Estimates for ideal, clean interfaces

compound, theory, remark, result
Pm-3m SrMg(110)/Fm-3m silver(111) interface, ML-predicted r2SCAN+rVV10, -, work per unit area to separate the interface into two free surfaces 1.7 J/m^2
I-42m silver zinc tin sulfide (001)/R3m molybdenum disulfide (0001) interface, ML-predicted r2SCAN+rVV10, -, work per unit area to separate the interface into two free surfaces 0.4 J/m^2
Pm-3m HoTl(111)/Pm-3m MgAg(110) interface, ML-predicted r2SCAN+rVV10, -, work per unit area to separate the interface into two free surfaces 1.7 J/m^2
strontium molybdate (112) (scheelite type) covered by CuAu(101), ML-predicted r2SCAN+rVV10, this method failed a lab check: a work of adhesion's change between two substrates, reversible work per unit area to separate the interface into two free surfaces 0.7 J/m^2
P4/nmm TaMoN(001)/P6₄22 tantalum disilicide (10-11) interface, ML-predicted r2SCAN+rVV10, -, work per unit area to separate the interface into two free surfaces 1.8 J/m^2
Pm-3m BaNbO₃(100)/Ccce AuSn₄(110) interface, ML-predicted r2SCAN+rVV10, -, work per unit area to separate the interface into two free surfaces 1.1 J/m^2
Pm-3m ErMg(110)/Pm-3m Pd₃Sn(100) interface, ML-predicted r2SCAN+rVV10, -, work per unit area to separate the interface into two free surfaces 3.9 J/m^2
I4/m Ga2Te5(100) on R-3m TlSbTe2(0001), ML-predicted r2SCAN+rVV10, -, work per unit area to separate the interface into two free surfaces 0.3 J/m^2
P6₃/mmc ruthenium(10-11)/Pm-3m scandium trialuminide (111) interface, ML-predicted r2SCAN+rVV10, -, work per unit area to separate the interface into two free surfaces 4.8 J/m^2
Fddd SrN₆(001)/Fm-3m lead sulfide (100) interface, ML-predicted r2SCAN+rVV10, -, work per unit area to separate the interface into two free surfaces 0.3 J/m^2
Fd-3m LaRu2(100) on R-3 YI3(0001), ML-predicted r2SCAN+rVV10, this method failed a lab check: work of separation, work per unit area to separate the interface into two free surfaces 0.6 J/m^2
Pm-3m YMg(100)/Pm-3m cesium lead chloride (100) interface, ML-predicted r2SCAN+rVV10, this method failed a lab check: work of separation, work per unit area to separate the interface into two free surfaces 1.3 J/m^2
Cmcm titanium disilicide (021)/P4/mmm TaRu(101) interface, ML-predicted r2SCAN+rVV10, -, work per unit area to separate the interface into two free surfaces 4 J/m^2
P-62m Pt₂Ge(10-10)/Pm-3m TmMg(110) interface, ML-predicted r2SCAN+rVV10, -, work per unit area to separate the interface into two free surfaces 4 J/m^2
Pm-3m ZrRu(110) on P63/m Nb3S4(10-10), ML-predicted r2SCAN+rVV10, -, work per unit area to separate the interface into two free surfaces 2.6 J/m^2
C-terminated Ti₃AlC(001) (antiperovskite type) covered by lanthanum(111), ML-predicted r2SCAN+rVV10, "this method has passed no lab check, and failed one on pairs that react", reversible work per unit area to separate the interface into two free surfaces 2.3 J/m^2
Cmcm Zr3AlN(010) on Fd-3m Si(111), ML-predicted r2SCAN+rVV10, this method failed a lab check: work of separation, work per unit area to separate the interface into two free surfaces 3.8 J/m^2
Fm-3m platinum(110)/C2/m bismuth diselenide (10-1) interface, ML-predicted r2SCAN+rVV10, this method failed a lab check: work of separation, work per unit area to separate the interface into two free surfaces 2.6 J/m^2
P4/mmm NbIr(100) on Im-3m Na(100), ML-predicted r2SCAN+rVV10, -, work per unit area to separate the interface into two free surfaces 1.8 J/m^2
Fm-3m Au(110) on P6/mmm YGa2(10-11), ML-predicted r2SCAN+rVV10, -, work per unit area to separate the interface into two free surfaces 2.5 J/m^2
P4/nmm Ta₂Se(001)/P6₃/mmc chromium aluminum carbide (0001) interface, ML-predicted r2SCAN+rVV10, -, work per unit area to separate the interface into two free surfaces 1.9 J/m^2
Pnma nickel germanide (001)/P6/mmm BaAg₅(11-21) interface, ML-predicted r2SCAN+rVV10, -, work per unit area to separate the interface into two free surfaces 2 J/m^2
Pa-3 palladium diantimonide (111)/Pm-3m HoTl(111) interface, ML-predicted r2SCAN+rVV10, -, work per unit area to separate the interface into two free surfaces 2.7 J/m^2
Fm-3m platinum(100)/Pm-3m potassium magnesium fluoride (100) interface, ML-predicted r2SCAN+rVV10, this method failed a lab check: work of separation, work per unit area to separate the interface into two free surfaces 0.6 J/m^2
Fm-3m ThP(100) on Pmna PdP2O6(010), ML-predicted r2SCAN+rVV10, this method failed a lab check: work of separation, work per unit area to separate the interface into two free surfaces 1.5 J/m^2
I4/mcm tribarium silicate (112)/4H silicon carbide (11-20) interface, ML-predicted r2SCAN+rVV10, -, work per unit area to separate the interface into two free surfaces 0.5 J/m^2
Pm-3m TbHg(100)/P6₃/mmc AlTi₄N₃(0001) interface, ML-predicted r2SCAN+rVV10, -, work per unit area to separate the interface into two free surfaces 3.4 J/m^2
P4₂/mnm iridium oxide (101)/Pnma Pd₃B(001) interface, ML-predicted r2SCAN+rVV10, -, work per unit area to separate the interface into two free surfaces 2.2 J/m^2
C2/m Pt₃Si(110)/P6/mmm YGa₂(0001) interface, ML-predicted r2SCAN+rVV10, -, work per unit area to separate the interface into two free surfaces 3.9 J/m^2
P4₂/nmc Nb₄O₅(100)/Fm-3m platinum(111) interface, ML-predicted r2SCAN+rVV10, -, work per unit area to separate the interface into two free surfaces 4.6 J/m^2
P42/mnm IrO2(110) on I4/mmm TaNi2(001), ML-predicted r2SCAN+rVV10, -, work per unit area to separate the interface into two free surfaces 4 J/m^2
titanium dioxide (110) (brookite structure) covered by platinum(001), ML-predicted r2SCAN+rVV10, this method failed a lab check: a work of adhesion's change between two substrates, reversible work per unit area to separate the interface into two free surfaces 1.1 J/m^2